Every entry in this file is a machine-learned estimate of what the listed functional would return, not a calculated or measured result. Some random noise has been added.

In the case of Ta(110) deposited over 11.0 H atoms per square nanometre on rock salt-type NaCl(001) (remark: not checked against measurements), the interfacial work of separation (both surfaces relaxed, impurity retained by the one that binds it more strongly) from ML-predicted r2SCAN is 0.14 J/m².
Within ML-predicted r2SCAN, the work of separation (relaxed separated slabs minus the joined interface, per unit area, with the impurity on its preferred side) for an interface holding N at an areal density of 5.9 nm^-2 between Cu(111) and Pd2Si(10-11) (Fe2P structure) (remark: not checked against measurements) comes to 2.2 J/m2.
If you need the relaxed work of separation (impurity left on the energetically preferred surface) for CuAu(101) bonded to MoO2(-101) (tugarinovite structure) with a sheet density of 1.0e15 Ti atoms per cm² in between (remark: not checked against measurements), ML-predicted r2SCAN gives about 1.73 J/m².
Within ML-predicted r2SCAN, the work of separation (relaxed, with the impurity staying on whichever surface gives the lower energy) for the Au(111)/X2 oxyorthosilicate-type Y2SiO5(-111) boundary decorated with 11.9 atoms of O per square nanometre (remark: not checked against measurements) comes to 0.9 J/m2.
Method: ML-predicted r2SCAN; property: relaxed work of separation (impurity left on the energetically preferred surface); structure: Cr(110) on rock salt-type KCl(110) with an amount of Ti equivalent to 1/4 ML between them (remark: not checked against measurements); value: 0.8 J/m².
